Output of a DFT surrogate for known or invented materials (not first-principles results):

[ML-r²SCAN+U and HSE06] NaVSe₂O₈ (No. 12): electronic polarisability = 15.3 Å³ per formula unit
[ML-HSE] WScNdO₆ (No. 163): electronic polarisability = 15.2 Å³ per formula unit
[ML-HSE] SnNd₂BaO₅ (No. 140): electronic polarisability = 19.9 Å³ per formula unit
[ML-r²SCAN and HSE06] ZrYO₄ (No. 14): electronic polarisability = 9.5 Å³ per formula unit
[ML-r²SCAN] C₁₃H₁₆O₂ (No. 4): electronic polarisability = 21.4 Å³ per formula unit
[ML-HSE] K4MgAs2Se6 (C2): electronic polarisability = 48.6 Å³ per formula unit
[ML-HSE] Li2Mg3NpS6 (C2/m): electronic polarisability = 31.4 Å³ per formula unit
[ML-HSE] CrLiAs₂O₇ (No. 5): electronic polarisability = 13.0 Å³ per formula unit
[ML-r²SCAN and r²SCAN+rVV10] Rb₂S (No. 225): electronic polarisability = 10.7 Å³ per formula unit
[ML-HSE] SbOF3 (Cmcm): electronic polarisability = 5.31 Å³ per formula unit
[ML-r²SCAN] Pd₃MoAg₂Ni₆O₁₆ (No. 74): electronic polarisability = 47.8 Å³ per formula unit
[ML-r²SCAN and r²SCAN+rVV10] Ba4Te3O (Cmmm): electronic polarisability = 43.1 Å³ per formula unit
[ML-r²SCAN and r²SCAN+rVV10] Si8H12FeNa2N12 (R-3): electronic polarisability = 34.2 Å³ per formula unit
[ML-r²SCAN and r²SCAN+rVV10] Ca4As2Te (I-42d): electronic polarisability = 31.0 Å³ per formula unit
[ML-r²SCAN] BiRbO₂ (No. 15): electronic polarisability = 9.6 Å³ per formula unit
[ML-r²SCAN] Dy₂SrO₄ (No. 62): electronic polarisability = 12.0 Å³ per formula unit